# Values estimated by a neural network for possibly hypothetical materials

When monoclinic Sr₃As₂O₆ (P2) is calculated with ML-DFT-r2SCAN, the mean sound speed is 2.66 km/s. When monoclinic YAgC (C2/m) is calculated with ML-DFT-r2SCAN, the mean sound speed is 2.60 km/s. We ran ML-DFT-r2SCAN on rhombohedral Au₄ZnPt₃ (R3̄m) and found that its mean sound speed is 1.57 km/s. When monoclinic Mn₁₂RuSn₃ (P2/m) is calculated with ML-DFT-r2SCAN, the mean sound speed is 2.77 km/s. We ran ML-DFT-r2SCAN on Ti4NbO4 (I4/m) and found that its mean sound speed is 4.91 km/s. We ran ML-DFT-r2SCAN on hexagonal ZrSe (P6₃/mmc) and found that its mean sound speed is 3.50 km/s. When VRuRh2 (P4/mmm) is calculated with ML-DFT-r2SCAN, the mean sound speed is 4.32 km/s. When Sc2PdRh3 (R-3m) is calculated with ML-DFT-r2SCAN, the mean sound speed is 3.16 km/s. We ran ML-DFT-r2SCAN on tetragonal MgTiIn₂ (P4/mmm) and found that its mean sound speed is 3.15 km/s. We ran ML-DFT-r2SCAN on tetragonal Sn₂Pd₄AlSi₃ (P4̄m2) and found that its mean sound speed is 2.59 km/s. When hexagonal Sc₆AuSb₂ (P6̄2m) is calculated with ML-DFT-r2SCAN, the mean sound speed is 3.05 km/s. When monoclinic Al₆Cu₄Sn₂Te₃S₁₂ (Cm) is calculated with ML-r²SCAN+rVV10, the mean sound speed is 2.88 km/s. When tetragonal TiCu₃ (P4/nmm) is calculated with ML-DFT-r2SCAN, the mean sound speed is 2.88 km/s. When orthorhombic YCo₂NiAs₂ (Pmm2) is calculated with ML-DFT-r2SCAN, the mean sound speed is 3.39 km/s. We ran ML-DFT-r2SCAN on hexagonal Sr₂NiGa₃ (P6₃/mmc) and found that its mean sound speed is 2.70 km/s. We ran ML-DFT-r2SCAN on cubic RbLi₂Sb (Fm3̄m) and found that its mean sound speed is 2.24 km/s. When tetragonal Zn₂BeGeTe₄ (I4̄) is calculated with ML-r²SCAN+rVV10, the mean sound speed is 2.24 km/s. When hexagonal HfRu₃B₂ (P6/mmm) is calculated with ML-DFT-r2SCAN, the mean sound speed is 3.84 km/s. We ran ML-DFT-r2SCAN on tetragonal Pd₂AuIn (P4/mmm) and found that its mean sound speed is 2.24 km/s. When orthorhombic Ru₅Ga₆ (Immm) is calculated with ML-DFT-r2SCAN, the mean sound speed is 3.27 km/s. We ran ML-r²SCAN+rVV10 on CdSn7Se11 (Pm) and found that its mean sound speed is 1.76 km/s. We ran ML-DFT-r2SCAN on Mo4TiSiB2 (I4/mcm) and found that its mean sound speed is 5.02 km/s. We ran ML-DFT-r2SCAN on tetragonal FeSe₂Pt (P4/mmm) and found that its mean sound speed is 2.09 km/s. We ran ML-DFT-r2SCAN on orthorhombic Al₂HfO₅ (Cmcm) and found that its mean sound speed is 4.40 km/s. We ran ML-DFT-r2SCAN on infinite-layer SrNiO₂ and found that its mean sound speed is 4.09 km/s. We ran ML-DFT-r2SCAN on monoclinic Sr₄Mg₃Al₂ (C2/m) and found that its mean sound speed is 2.61 km/s. We ran ML-DFT-r2SCAN on AlGeO3 (P-31m) and found that its mean sound speed is 4.82 km/s. We ran ML-DFT-r2SCAN on LaSc4Zn (P4/mmm) and found that its mean sound speed is 3.06 km/s. When Y5SbP6 (C2/m) is calculated with ML-DFT-r2SCAN, the mean sound speed is 4.02 km/s. When K3Au4In (I4/mmm) is calculated with ML-DFT-r2SCAN, the mean sound speed is 1.43 km/s. When tetragonal Ba₃Y₂NaO₉ (I4/mmm) is calculated with ML-DFT-r2SCAN, the mean sound speed is 3.23 km/s. When Sr2RhPd3In4 (P-4m2) is calculated with ML-DFT-r2SCAN, the mean sound speed is 1.59 km/s.